Estimates for ideal, clean interfaces

With ML-r2SCAN+rVV10, we obtain for R-3m KErS2(10-11) on Pnma Sb2S3(101) a work per unit area to separate the interface into two free surfaces of 0.5 J/m^2.

With ML-r2SCAN+rVV10, we obtain for the Cu₃NbSe₄(100)/K₂MgH₄(001) interface a work per unit area to separate the interface into two free surfaces of 0.8 J/m^2.

With ML-r2SCAN+rVV10, we obtain for Pbcn Mo2C(010) on Pnma SrCaSn(100) (remark: this method failed a lab check: work of separation) a work per unit area to separate the interface into two free surfaces of 2 J/m^2.

Calculations on the LaRu₂(111)/Co₂MnAl(111) interface with ML-r2SCAN+rVV10 yield a work per unit area to separate the interface into two free surfaces of 3.5 J/m^2.

Calculations on the Sc₅Si₃(10-10)/In(110) interface with ML-r2SCAN+rVV10 yield a work per unit area to separate the interface into two free surfaces of 2.2 J/m^2.

With ML-r2SCAN+rVV10, we obtain for the InBi(001)/Pt₂Ge₃(201) interface a work per unit area to separate the interface into two free surfaces of 0.9 J/m^2.

Calculations on the KMnF₃(100)/CaCl₂(010) interface with ML-r2SCAN+rVV10 yield a work per unit area to separate the interface into two free surfaces of 0.6 J/m^2.

With ML-r2SCAN+rVV10, we obtain for the NiGe(001)/Pt(111) interface a work per unit area to separate the interface into two free surfaces of 3.5 J/m^2.

With ML-r2SCAN+rVV10, we obtain for the TaC(100)/Mo₃Te₄(10-11) interface a work per unit area to separate the interface into two free surfaces of 1.1 J/m^2.

Calculations on the Fe(111)/β-W(111) interface with ML-r2SCAN+rVV10 yield a work per unit area to separate the interface into two free surfaces of 6.4 J/m^2.

With ML-r2SCAN+rVV10, we obtain for P6/mmm ThNi2(10-10) on Fm-3m PtSn2(111) a work per unit area to separate the interface into two free surfaces of 2.8 J/m^2.

Calculations on P63/mmc Os(10-10) on Cmcm CrB(010) with ML-r2SCAN+rVV10 yield a work per unit area to separate the interface into two free surfaces of 5.8 J/m^2.